Machine-learning estimates, not calculations

According to ML-predicted HSE, a pair made of In at the C position and P at the Si position (In_C–P_Si) in 4H-SiC has a pairing energy (positive means attraction) for Fermi level in the middle of the gap of 1.29 eV. At the ML-estimated HSE level, a pair made of W at the Hf position and W at the Hf position (W_Hf–W_Hf) in ferroelectric orthorhombic HfO2 shows a pairing energy (positive means attraction) for W_Hf^{••} + W_Hf^{••} → (W_Hf–W_Hf)^{••••} of -0.26 eV. At the estimated HSE level, S migration by the interstitial mechanism in Al2O3 (R-3c) (corundum, charge 0) shows a migration barrier of 1.38 eV. According to ML-estimated HSE, a pair made of an interstitial H atom and an interstitial Ni atom (H_i–Ni_i) in Ge (remark: shallow levels aren't counted) has a (+1/−1) charge transition level above the VBM of 0.32 eV. At the estimated HSE level, a pair made of Mo at the Al position and Zr at the Al position (Mo_Al–Zr_Al) in AlN (remark: shallow levels aren't counted) shows a (+4/+3) charge transition level below the CBM of 5.25 eV. According to estimated HSE, a pair made of Hf at the Si position and S at the O position (Hf_Si–S_O) in alpha-quartz SiO2 has a pairing energy (positive means attraction) for Hf_Si^{×} + S_O^{•} → (Hf_Si–S_O)^{•} of 0.68 eV. At the ML-estimated HSE level, a pair made of Sn at the Zr position and Ta at the Zr position (Sn_Zr–Ta_Zr) in baddeleyite (ZrO2) shows a pairing energy (positive means attraction) for Sn_Zr^{×} + Ta_Zr^{•} → (Sn_Zr–Ta_Zr)^{•} of 0.09 eV. According to estimated HSE, a pair made of C at the O position and K at the Ga position (C_O–K_Ga) in beta-Ga2O3 (C2/m) has a pairing energy (positive means attraction) for C_O^{•} + K_Ga′′ → (C_O–K_Ga)′ of 1.84 eV. According to ML-predicted HSE, a pair made of Ag at the Ga position and a N interstitial (Ag_Ga–N_i) in GaN (remark: shallow levels aren't counted) has a (+1/0) charge transition level above the VBM of 1.18 eV. At the estimated HSE level, a pair made of a substitutional Sb impurity and a substitutional Zn impurity (Sb_Si–Zn_Si) in Si (remark: shallow levels aren't counted) shows a (0/−1) charge transition level above the VBM of 0.29 eV. According to ML-HSE, a pair made of Al at the Ga position and Al at the In position (Al_Ga–Al_In) in InGaZnO4 (P2/m) (an ordered alloy) (remark: shallow levels aren't counted) has a (+1/0) charge transition level above the VBM of 0.09 eV. At the ML-estimated HSE level, a pair made of S at the O position and an interstitial Fe atom (S_O–Fe_i) in HfZrO4 (Pc) (an ordered alloy) shows a pairing energy (positive means attraction) for neutral defects of 0.44 eV.